Values estimated by a neural network

Q: What does ML-r2SCAN give for a-Si0.57Sr0.25Y0.18O1.29N0.25 (remark: a learned potential made the glass)?
A: The estimated band gap (tail states included) is 3.70 eV.

Task: estimate the ML-QSGW result for CaY4ReIr2AlH24 in P3m1.
Answer: estimated band-gap energy 3.95 eV

Task: estimate the ML-r2SCAN+rVV10 with HSE06 band edges result for the HfO2(111) (baddeleyite type)/Zn(0001) interface.
Answer: Schottky barrier to the conduction band 1.50 eV

Q: What does ML-r2SCAN+rVV10 give for Ba2SbAs in Cm?
A: The Drude plasma energy ħΩ_p is 0.27 eV.

Q: What does ML-r2SCAN give for Dy4Hg in I4/mmm?
A: The Drude plasma energy ħΩ_p is 2.76 eV.

Q: What does ML-r2SCAN+rVV10 give for Pt(111) on Ti-ended Ti2GaC(0001) (211 MAX structure) (remark: this method failed a lab check)?
A: The work of separation W_sep is 6.15 J m⁻².

Q: What does ML-r2SCAN+D3 give for amorphous Ge27Sb27S46 (remark: a learned potential made the glass)?
A: The energy of formation per atom is -0.13 eV/atom.

Q: What does ML-r2SCAN with HSE06 band edges give for sulfur-site carbon in Cs4Er2TiAsS10 in Pmm2 (remark: further charges may be stable; 4f levels left out)?
A: The (+/0) charge transition level above the VBM is 0.97 eV.

Q: What does ML-r2SCAN, quasi-harmonic to first order give for Lu2ClBr5 in F222?
A: The r²SCAN orientation-averaged coefficient of linear thermal expansion at 300 K is 20.8 10⁻⁶/K.

Q: What does ML-r2SCAN give for LiB2Zr5O in Imm2?
A: The compression modulus is 124 GPa.

Task: estimate the ML-r2SCAN result for the (1-12) surface of Bi2In8O15 in P-1 (from the bulk band edges).
Answer: ionization potential (IP) 6.11 eV

Task: estimate the ML-r2SCAN result for a stack with a mixed oxide of vanadium (75%) and magnesium (25%) between amorphous SiO2 and amorphous HfO2 (remark: a learned potential made the glass; this method failed a lab check; the HfO2 is largely crystalline).
Answer: gate threshold voltage shift -0.198 V

Q: What does ML-r2SCAN give for a neutral missing oxygen atom in As4O8 in C2/c (O-rich limit)?
A: The E_f is 2.16 eV.

Task: estimate the ML-r2SCAN result for a-Si0.81Ta0.19O1.68N0.27 (remark: a learned potential made the glass).
Answer: energy of formation per atom -2.59 eV/atom

Q: What does ML-HSEsol give for MgSc4Se7 in C2 (remark: without LO-TO splitting)?
A: The top zone-centre optical mode is 309 cm-1.

Task: estimate the ML-r2SCAN+rVV10 result for a rock-salt TbAs(100)/hexagonal WSe2(0001) junction (remark: this method failed a lab check).
Answer: work of separation W_sep 0.42 J m⁻²